Estimates, from a fitted model

# ML-estimated enthalpy of formation from the elements [eV/at.]; ML-estimated volume per atom [Å³]
MgCo5 | -0.03 12.38
Y9Ni11 | -0.42 19.07
SrCe0.99Y0.01O2.975 | -3.5 15.72
TaAg3S4 | -0.54 25.0
K3FeF6 | -2.9 16.42
cubic HgS2 (No. 205) | -0.17 21.9
Pb0.59Fe2.41O4 | -1.6 12.11
calcium peroxide | -2.3 12.15
NiB2 | -0.15 7.75
yttrium sesquiselenide | -2.1 27.8
Co2FeNi | -0.08 11.32
Ga0.34Fe1.66O3 | -1.8 10.34
WMnV | -0.11 13.57
Y0.6Gd0.4Zn | -0.42 23.1
ordered Cs1.5Li0.5WO4 | -2.4 20.5
cubic TiNi2Al4 (No. 227) | -0.56 14.09
In0.9Sb0.1 (I4/mmm) | -0.06 26.5
KClO2F2 | -1.1 16.98
RbBrO2F2 | -1.2 18.51
Tl2PdF4 | -1.7 19.14
Li2MgF4 | -3.5 10.03
InPd2 | -0.58 16.10
KCdBr3 | -1.5 30.3
GdFeNi9Te3O21 | -1.5 10.65